These calculated values have been blurred a little, so none is exact

Within approximate HSE06, a nearest-neighbor pair of N on the C site and a Mg_Si substitution in 4H-SiC is found to have a transition level above valence band (+1/0) of 0.71 eV.